Estimates, from a fitted model

# ML-estimated compression modulus [GPa]; ML-estimated Youngs modulus [GPa]; ML-estimated atomic volume [Å³]; ML-estimated energy of formation [eV/atom]; ML-estimated shear modulus G [GPa]
Fe2Mo3N8 140, 180, 11.84, -0.17, 67
AlCrO3 238, 350, 9.02, -2.91, 141
Ho3GaI6 21.8, 30, 37.0, -1.41, 11.6
SrCoGe3 76, 110, 19.00, -0.42, 41.6
Eu2SrGa2O7 138, 170, 12.93, -2.95, 67
Eu2Te2SeS 47.5, 54, 27.5, -1.54, 21.3
PdS2O6 18.2, 31, 14.15, -1.19, 12.1
Cs2PtSe8 17.4, 24, 30.8, -0.55, 9.4
ZnAl2H6O7 76, 110, 8.00, -1.89, 43.0
Co7O16Zr6 164, 190, 11.42, -2.58, 69
TiB12 [Fm-3m] 230, 460, 7.55, -0.23, 198
Co5As12O12 65, 90, 15.92, -0.98, 33.5
PrAgO2 97, 74, 18.54, -2.35, 27.0
Ce2Ti2O7 161, 190, 12.56, -3.64, 73
BaCaCuSO6 69, 90, 13.45, -2.35, 35.2
TaC6 210, 390, 8.78, 0.07, 163
La2Zn3S6 65, 80, 21.4, -1.65, 32.8
La2In2Ge4CN8 118, 150, 14.60, -0.50, 59
MnFeO2 143, 130, 10.83, -1.73, 51
Cr0.96W0.04N0.96 272, 440, 8.53, -0.71, 186
Eu4Sb2S 42.6, 63, 32.3, -1.56, 25.9
Ag3CoO3 104, 62, 13.03, -0.58, 23.0
PtGeO4 248, 280, 10.19, -1.24, 109
Zn0.1Fe0.9 140, 180, 12.19, -0.01, 67